Y2Ni2B2C (C2/m), (100) surface by ML-DFT-r2SCAN -> γ$_{surf}$ 1.81 J/m^2